Neural-network predictions for possibly hypothetical materials (not simulated directly):

With ML-HSE06, we obtain for amorphous Si–Mg–O–N (30.9 at.% Si, 4.6 at.% Mg, 60.6 at.% O and 3.9 at.% N) (remark: a learned potential made the glass) a predicted bandgap energy with band tails included of 5.2 eV. With ML-HSE06, we obtain for amorphous Si43Al31Y26 oxide (remark: a learned potential made the glass) a predicted bandgap energy with band tails included of 5.7 eV. With ML-r²SCAN, we obtain for amorphous Si26.1Al6.7Sr2.5O64.7 (remark: a learned potential made the glass) a predicted bandgap energy with band tails included of 4.7 eV. Calculations on amorphous GeAsTeSe (atomic ratio Ge:As:Te:Se = 32:29:30:9) with ML-HSE06 (remark: a learned potential made the glass) yield a predicted E_g (without band tails) of 1.4 eV. Calculations on amorphous Si–Sr–O–N (34.6 at.% Si, 1.8 at.% Sr, 49 at.% O and 14.6 at.% N) with ML-r²SCAN (remark: a learned potential made the glass) yield a predicted bandgap energy with band tails included of 3.7 eV. Calculations on amorphous Sb12Ga16S72 with ML-HSE06 (remark: a learned potential made the glass) yield a predicted E_g (without band tails) of 2.0 eV. With ML-HSE06, we obtain for amorphous Y22.2Ge14.8O63 (remark: a learned potential made the glass) a predicted bandgap energy with band tails included of 4.9 eV. Calculations on amorphous Si90Ti10 oxynitride with 5% N with ML-r²SCAN (remark: a learned potential made the glass) yield a predicted bandgap energy with band tails included of 3.0 eV. Calculations on amorphous Sb70Mg30 oxide with ML-r²SCAN (remark: a learned potential made the glass) yield a predicted bandgap energy with band tails included of 2.6 eV. With ML-HSE06, we obtain for amorphous AsSeS (atomic ratio As:Se:S = 16:62:22) (remark: a learned potential made the glass) a predicted E_g (without band tails) of 2.3 eV. Calculations on amorphous Si48Ag41Al11 oxide with ML-HSE06 (remark: a learned potential made the glass) yield a predicted bandgap energy with band tails included of 4.1 eV. With ML-HSE06, we obtain for amorphous Ge17.8Ta11.7Sr2.9O67.6 (remark: a learned potential made the glass) a predicted bandgap energy with band tails included of 4.8 eV.